{"compound": "Zr2MnIr4Si3", "space_group": "P-4m2", "method": "ML-r2SCAN", "bulk modulus [GPa]": 215}
{"compound": "Y3RhIr2", "space_group": "Cmmm", "system": "(101) surface", "method": "ML-r2SCAN", "adsorption energy of OH by r2SCAN [eV]": -2.02}
{"compound": "Ag(111) on a SrF2(111) substrate", "method": "ML-r2SCAN+rVV10", "remark": "this method failed a lab check", "work of separation [J/m²]": 0.42}
{"compound": "Ca2Ru3O8", "space_group": "C2/m", "method": "ML-HSE06", "electronic permittivity": 5.45}
{"compound": "BaCuSeF", "space_group": "P4/nmm", "system": "copper-site chromium (CrCu)", "method": "ML-HSE06", "remark": "further charges may be stable", "transition level above valence band (0/-1) [eV]": 1.99}
{"compound": "orthorhombic BaH2", "method": "ML-HSE06", "estimated band gap [eV]": 3.83}
{"compound": "Zr4Ta2Ti2Ga3C4", "space_group": "C2/c", "system": "(011) surface", "method": "an ML model of the study of adsorption in HSE06+D4 (starting from r2SCAN's structures)", "adsorption energy of H by HSE06+D4 [eV]": -1.19}
{"compound": "Ta2VRh", "space_group": "Ama2", "system": "(1 0 0) slab", "method": "ML-RPBE", "adsorption energy of CO by RPBE [eV]": -2.18}
{"compound": "Ir4B", "space_group": "Ibam", "system": "(0 1 0) slab", "method": "ML-r2SCAN", "work function [eV]": 5.37}
{"compound": "HfCrAs", "space_group": "Pnma", "method": "ML-PBEsol", "energy of formation [eV per atom]": -0.59}
{"compound": "SrSnO3", "space_group": "I4/mmm", "system": "(1 0 0) slab, from the bulk band edges", "method": "ML-HSE06", "ionization potential [eV]": 7.44}
{"compound": "Sn(100) on a PbO(001) substrate", "method": "ML-r2SCAN+rVV10 with HSE06 band edges", "electron barrier [eV]": 1.00}
{"compound": "a-In0.64Ba0.16Zn0.13Hf0.07O1.39", "method": "ML-r2SCAN+rVV10", "remark": "a learned potential made the glass", "Young's modulus [GPa]": 88}
{"compound": "a-Hf0.51La0.29Al0.2O1.755", "method": "ML-r2SCAN", "remark": "a learned potential made the glass", "static dielectric constant": 19.1}
{"compound": "CsCd2Fe4RhO10", "space_group": "R-3m", "system": "T = 300 K", "method": "ML-r2SCAN+U", "isotopically pure lattice thermal conductivity [W/(m K)]": 6.9}
{"compound": "Zn2Ru2O7", "space_group": "Fd-3m", "method": "ML-r2SCAN and HSE06", "static permittivity": 46.2}
{"compound": "MgGaGe", "space_group": "Pnma", "system": "(2 1 0) slab", "method": "ML-r2SCAN+rVV10", "work function [eV]": 4.13}
{"compound": "HoFeO3", "space_group": "Pnma", "method": "ML-HSE06", "electronic permittivity": 4.96}
{"compound": "CdSe0.0625Te0.9375/CdTe on MgSe0.3125Te0.6875(001)", "method": "ML-HSE06 + spin-orbit coupling", "remark": "this method failed a lab check", "hole barrier from the first layer into the second [eV]": -0.03}
{"compound": "ordered RbAgTe0.5Se0.5", "space_group": "I4mm", "system": "T = 300 K", "method": "ML-r2SCAN+rVV10", "isotopically pure lattice thermal conductivity [W/(m K)]": 0.48}
{"compound": "K2PtI4", "space_group": "R3m", "method": "ML-r2SCAN+rVV10", "mean electron mass [electron masses]": 0.59}
{"compound": "rhombohedral RbHoSe2(11-20) on a rhombohedral NaInSe2(10-11) substrate", "method": "ML-r2SCAN+rVV10 with HSE06 band edges", "remark": "4f levels left out", "valence offset (film less substrate) [eV]": 0.53}
{"compound": "PaSnCl6", "space_group": "C2/m", "method": "ML-r2SCAN+rVV10", "estimated band gap [eV]": 1.07}
{"compound": "CoB8Pd7Pt8Au8", "space_group": "Pm", "method": "ML-r2SCAN", "estimated band gap [eV]": 0.00}